Approximate values from a learned model for known or invented materials (not simulated directly):

| Compound | Theory | Remark | Conduction band offset of the second layer with respect to the first layer [eV] |
|---|---|---|---|
| Cd0.625Zn0.375Se/In0.125Al0.625Ga0.25As0.375Sb0.625, pseudomorphic on InP(001) | ML-HSE06 + SOC | this method failed a lab check | 1.0 |
| AlSb/In0.6875Al0.3125As on InP(001) | ML-HSE06 + SOC | this method failed a lab check | -0.6 |